formula  space group  system  theory  remark  result
ZnSrS₂ (101̄0) surface  P6₃mc  -  ML-r2SCAN+rVV10  -  ionization potential 4.76 eV
monoclinic YNbO₄(010) with a hcp Os(0001) overlayer  -  -  ML-r2SCAN+rVV10  this method failed a lab check  work of separation W_sep 1.15 J/m^2
NdTb₂Si₄  Immm  -  ML-r2SCAN meta-GGA  -  ΔHf -0.83 eV per atom
RbCeF5  P21/c  -  ML-HSE06 hybrid DFT  -  predicted band gap 4.82 eV
ThYAsTe₂  P2₁/m  -  ML-r2SCAN+rVV10  -  predicted band gap 0.78 eV
BaSnB2Se6  P1  neutral B vacancy, B-rich  ML-r2SCAN meta-GGA  -  formation energy 1.86 eV
InCu₂Ba₂  Cmmm  -  ML-r2SCAN meta-GGA  -  ωp 3.95 eV
NiRh₈Y₃  R3̄m  -  ML-r2SCAN meta-GGA  -  predicted band gap 0.00 eV